Estimates for ideal, clean interfaces

| Crystal | Method | Remark | Result |
|---|---|---|---|
| orthorhombic RuB$_2$(110) grown on rhombohedral CaCN$_2$(11$\bar{2}$0) | surrogate r2SCAN+rVV10 | this method failed a lab check: work of separation | interface separation energy 1.35 J/m² |
| R-3m PtCoO2(0001) on I4/mmm WSi2(110) | surrogate r2SCAN+rVV10 | - | interface separation energy 5.73 J/m² |
| trigonal Ge$_2$As$_2$Te$_5$(0001) grown on rhombohedral Bi$_2$Te$_2$S(0001) | surrogate r2SCAN+rVV10 | - | interface separation energy 0.32 J/m² |
| Pm-3m YbPd(111) on R-3 ZnSnF6(01-12) | surrogate r2SCAN+rVV10 | this method failed a lab check: work of separation | interface separation energy 3.3 J/m² |
| hexagonal Na$_3$P(10$\bar{1}$0) grown on trigonal Se(10$\bar{1}$0) | surrogate r2SCAN+rVV10 | - | interface separation energy 0.98 J/m² |
| hexagonal NbN(10$\bar{1}$0) grown on trigonal SrZn$_2$As$_2$(10$\bar{1}$1) | surrogate r2SCAN+rVV10 | this method failed a lab check: work of separation | interface separation energy 0.79 J/m² |
| Pnma PdSi(011) on Fm-3m Au(100) | surrogate r2SCAN+rVV10 | - | interface separation energy 2.47 J/m² |
| C2/m Ni3Sn4(20-1) on P6/mmm YSi2(11-20) | surrogate r2SCAN+rVV10 | - | interface separation energy 2 J/m² |
| cubic BeSe(110) grown on orthorhombic YBO$_3$(100) | surrogate r2SCAN+rVV10 | - | interface separation energy 1.15 J/m² |
| hexagonal KSnAs(10$\bar{1}$0) grown on cubic PbS(100) | surrogate r2SCAN+rVV10 | - | interface separation energy 0.55 J/m² |
| cubic RbAu(110) grown on orthorhombic LaInO$_3$(110) | surrogate r2SCAN+rVV10 | - | interface separation energy 0.91 J/m² |
| Ni(001)–WO$_3$(010) interface | surrogate r2SCAN+rVV10 | this method failed a lab check: a work of adhesion's change between two substrates | work of interfacial separation per unit area 1.11 J/m² |
| oP$_{10}$-CrB$_4$(100) grown on cubic AlAs(100) | surrogate r2SCAN+rVV10 | this method failed a lab check: work of separation | interface separation energy 3.48 J/m² |
| marcasite-type NiSb$_2$(010) grown on rhombohedral MnTiO$_3$(01$\bar{1}$2) | surrogate r2SCAN+rVV10 | this method failed a lab check: work of separation | interface separation energy 0.66 J/m² |
| cubic Cu$_3$Au(100) grown on stannite Ag$_2$ZnSnS$_4$(103) | surrogate r2SCAN+rVV10 | this method failed a lab check: work of separation | interface separation energy 1.99 J/m² |
| tetragonal Hf$_5$Te$_4$(110) grown on perovskite LaRhO$_3$(001) | surrogate r2SCAN+rVV10 | this method failed a lab check: work of separation | interface separation energy 2.09 J/m² |
| tetragonal TiAl$_3$(001) grown on orthorhombic NiSi(001) | surrogate r2SCAN+rVV10 | - | interface separation energy 3.39 J/m² |
| orthorhombic Ta$_5$B$_6$(010) grown on monoclinic Ga$_2$S$_3$(010) | surrogate r2SCAN+rVV10 | this method failed a lab check: work of separation | interface separation energy 1.31 J/m² |
| hexagonal Ti$_5$Si$_3$(10$\bar{1}$0) grown on orthorhombic Cs$_2$P$_3$(100) | surrogate r2SCAN+rVV10 | this method failed a lab check: work of separation | interface separation energy 1.24 J/m² |
| Fm-3m ScB12(100) on Pnma Sr2Sn(100) | surrogate r2SCAN+rVV10 | this method failed a lab check: work of separation | interface separation energy 1.73 J/m² |
| cubic BeSe(110) grown on wolframite InNbO$_4$(010) | surrogate r2SCAN+rVV10 | - | interface separation energy 1.16 J/m² |
| Imma BaAg2(011) on C2/m Ga4GeO8(001) | surrogate r2SCAN+rVV10 | this method failed a lab check: work of separation | interface separation energy 1.34 J/m² |
| Co(0001)–Ni$_2$Si(100) interface | surrogate r2SCAN+rVV10 | this method has passed no lab check, and failed one on pairs that react | work of interfacial separation per unit area 3.65 J/m² |
| orthorhombic HfSi$_2$(010) grown on D03 Fe$_3$Al(100) | surrogate r2SCAN+rVV10 | - | interface separation energy 4.6 J/m² |